Output of a DFT surrogate for possibly hypothetical materials (not simulated directly).

With ML-r²SCAN, we obtain for a neutral Ga vacancy in BiGa7Nb8O32 (Cm) (Ga-rich) a formation energy E_f of 7.75 eV.
With ML-r²SCAN+rVV10 on a learned potential's paths, we obtain for In migration by the vacancy mechanism in Al5In3Ga2S15 (Pnma) (charge: 3, path: the easiest) a migration barrier of 1.33 eV.
With ML-r²SCAN, we obtain for K₂MgTlAgF₈ (No. 149) an effective mass of electrons of 0.88 m0.
Calculations on Ga₄Al₂Si₃O₁₁ (No. 18) with ML-HSE yield an E_form of -2.35 eV atom⁻¹.
With ML-r²SCAN+rVV10, we obtain for amorphous ZnO-SnO₂-WO₃-Ga₂O₃ (26.1 mol% SnO₂, 18.5 mol% WO₃ and 8.7 mol% Ga₂O₃, balance ZnO) (remark: a learned potential made the glass) an E of 90 GPa.
With ML-r²SCAN+rVV10 with HSE06 band edges, we obtain for a film of fcc copper(111) on tetragonal copper aluminum disulfide (110) (remark: this method failed a lab check) an electron injection barrier of 1.56 eV.
Calculations on Mg₂IrO₄ (No. 65) with ML-GW (G0W0 from r²SCAN) yield a predicted E_gap of 1.49 eV.
Calculations on amorphous Fe64P28B8 with ML-r²SCAN (remark: a learned potential made the glass; the modulus is about 15% above a fully relaxed glass's) yield an E of 156 GPa.
Calculations on AlNi₂Ga₂ (No. 129) with ML-r²SCAN yield a plasma frequency of 5.91 eV.
Calculations on AgZnInTe3 (C222) with ML-r²SCAN+rVV10 yield a predicted E_gap of 0.67 eV.
Calculations on a film of rutile-type iridium oxide (110) on wolframite-type indium niobate (010) with ML-r²SCAN+rVV10 with HSE06 band edges (remark: this method failed a lab check) yield an electron injection barrier of 2.29 eV.
With ML-HSE06+SOC, we obtain for the ZnCdTe (Zn fraction 0.75)/GaAsSb (Sb fraction 0.8125) heterojunction, (110) orientation, at the in-plane lattice constant of InAs (remark: this method failed a lab check) a valence band offset (first layer relative to the second layer) of -0.64 eV.
With ML-r²SCAN, we obtain for amorphous La₂O₃-doped SiO₂ (7.5 mol% La₂O₃) (remark: a learned potential made the glass) a form. energy of -3.03 eV atom⁻¹.
Calculations on Cu₂InGaS₄ (No. 164) (at 300 K) with ML-r²SCAN yield an isotopically pure lattice thermal conductivity of 4.2 W/m-K.
Calculations on Ba₃Zr₂PoO₉ (No. 164) with ML-r²SCAN yield a high-frequency dielectric constant ε_∞ of 4.83.
Calculations on amorphous Zr₀.₉₃La₀.₀₇O₁.₅₃N₀.₂₉ with an ML model of a learned potential yield a mass density (ρ) of 5.09 g cm⁻³.
Calculations on vanadium incorporated on the Pt sublattice in PtO₂ (No. 58) with ML-r²SCAN with HSE06 band edges (remark: further charges may be stable) yield a charge-state transition level (0/-1) referenced to the VBM of 1.53 eV.
Calculations on ordered Sn₀.₂₅Si₀.₇₅C (No. 31) with ML-r²SCAN yield a shear modulus μ of 166 GPa.
Calculations on tetragonal tungsten disilicide (001) deposited on trigonal Ge₂As₂Te₅(0001) with ML-r²SCAN+rVV10 (remark: this method failed a lab check) yield a separation work of 0.91 J m-2.
Calculations on Sc₂Te₃(001) surface (No. 5) (from the bulk band edges) with ML-r²SCAN+rVV10 yield a valence band maximum below the vacuum level of 4.84 eV.
With ML-r²SCAN+rVV10, we obtain for amorphous Si₀.₅₁N₀.₁₈H₀.₃₁ (2.310 g/cm3) (remark: a learned potential made the glass) an energy of formation from the elements of -0.19 eV atom⁻¹.
With ML-r²SCAN with HSE06's shift, we obtain for amorphous Te₄₇Ba₂₈Se₂₅ (remark: a learned potential made the glass; this method failed a lab check) a predicted Tauc bandgap E_g of 1.30 eV.
With ML-r²SCAN, we obtain for amorphous Nb₇₀Ir₁₉N₁₁ (remark: a learned potential made the glass) a mass density (ρ) of 10.42 g cm⁻³.
Calculations on largely disordered RuMo on amorphous ZrO2 with 7 O/nm² between them with ML-r²SCAN (remark: a learned potential made the glass; this method failed a lab check) yield an eWF of 4.78 eV.